Within ML-HSE06 + SOC, the Hg0.1875Cd0.8125Se0.125Te0.875/Mg0.4375Hg0.5625Te heterojunction, (001) orientation, at the in-plane lattice constant of CdSe0.75Te0.25 (remark: this method failed a lab check) is found to have a valence-band edge of Hg0.1875Cd0.8125Se0.125Te0.875 above that of Hg0.5625Mg0.4375Te of 0.04 eV.